Estimates, from a fitted model

For each compound: ML-estimated Debye temperature [K]; ML-estimated incompressibility [gigapascals]; ML-estimated α_L [10⁻⁶/K]
Ba0.85Ir4As11.28Sb0.72: 305 140 8.2
GeSb: 218 41 17.1
Rb0.87Al0.98Si1.13Ga0.014 (space group P4/nmm, tetragonal): 283 32 20.5
TaAl2: 417 150 9.5
Sr0.66Ca0.34PPd3: 230 110 14.5
LaTe13: 160 27 19.3
Nb0.23Mo0.77B2: 738 280 6.7
Ho2Zr3Si3: 376 100 9.2
Zr5Fe4: 302 120 9.9
GdPtLa: 163 68 11.4
ScSiRh: 429 160 10.5
Gd2Zn2Ni7: 325 130 12.6
Mn2HgAs2: 211 49 16.8
Nb0.53Mn2.47: 416 140 14.9
Ti2AlC0.6N0.4: 724 150 8.1
Hf2Pt2InSb: 277 150 7.4
Dy2V0.96Ti0.04FeO6: 426 170 9.5
DyRe2SiC: 330 200 7.3
Ba0.96Ca0.04MgGe: 247 36 17.5
K8SiS6: 234 23 30.5
LaPtGe3: 278 110 12.9
Ba2VFePO3: 337 80 12.9
Dy2Mn5Ga4Ni: 348 90 14.1
CaFe4Sb10.8As1.2: 297 90 13.8